Machine-learning estimates, not calculations

formula; functional; remark; interfacial work of separation [J/m2]
tetragonal Zr₃Si (100)/cubic CoSi₂ (110) interface; ML-predicted r2SCAN+rVV10; -; 4.25
Au (001) on YB₂ (101̄1) (aluminium diboride structure); ML-predicted r2SCAN+rVV10; this method has passed no lab check, and failed one on pairs that react; 2.85
cubic ZnSe₂ (100)/orthorhombic P (010) interface; ML-predicted r2SCAN+rVV10; -; 0.29
cubic HoMg (100)/cubic Li (110) interface; ML-predicted r2SCAN+rVV10; -; 1.38
cubic Fe (110)/orthorhombic Cu₃Sn (021) interface; ML-predicted r2SCAN+rVV10; -; 3.19
tetragonal Zr₂Si (001)/cubic LaCd (110) interface; ML-predicted r2SCAN+rVV10; -; 2.42
cubic Ag (110)/hexagonal Zr₅Ge₃ (101̄0) interface; ML-predicted r2SCAN+rVV10; -; 2.69
cubic ScRh₃ (110)/cubic NiAl (110) interface; ML-predicted r2SCAN+rVV10; -; 4.22